Estimates for ideal, clean interfaces

With ML-estimated r2SCAN+rVV10, we obtain for orthorhombic HfSi2(021) with a tetragonal Hf2Si(211) overlayer a work of separation of 3.24 J m⁻².